Properties predicted by machine learning for materials that may not exist

[ML-r²SCAN] YMgAl2 (space group P4/mmm), (001) face: WF = 3.5 eV
[ML-r2SCAN+rVV10] Ba10V6O25 (space group P-6), (10-11) face: γ_surf = 0.8 J/m²
[ML-r2SCAN+rVV10] amorphous tungsten zirconium oxide (Zr/(W+Zr) = 0.33) (remark: a learned potential made the glass): E-modulus = 49 GPa
[ML-r2SCAN+rVV10] Mn10CdH12C3N10O2 (space group Cmce): conduction-band effective mass = 1.4 mₑ
[ML-r2SCAN+rVV10] Rb2BaUSe4 (space group P2/m): conduction-band effective mass = 4 mₑ
[ML-r²SCAN] In5RuP (space group P4/mmm), (112) face: WF = 4.2 eV
[ML-r2SCAN+rVV10 with HSE06 band edges] Nb3Ge(110) contact to cubic LaAlO3(100), lattice match 2 (remark: this method failed a lab check): φ_Bn = 0.8 eV
[ML-r2SCAN+rVV10] SrB38N38 (space group P-1), (-111) face: E_vac − E_VBM = 4.2 eV
[ML-r²SCAN] Dy2Pd2Y (space group P4/mbm): bulk resistivity at room temperature = 87 μΩ cm
[an ML model of the study of a defect (r2SCAN, against HSE06's band edges, with one trapped carrier's self-interaction removed)] HfZr3O8 (space group I-42m), interstitial Sc (remark: further charges may be stable): defect formation energy at mid-gap under the most favorable growth conditions = -0.1 eV
[ML-r2SCAN+rVV10 with HSE06 band edges] TiO2-terminated cubic perovskite-structured SrTiO3(001) covered by Re(0001): φ_Bn = 0.3 eV
[ML-LDA] BaNiGe2MoPd3 (space group P-62m): predicted bandgap = 0.0 eV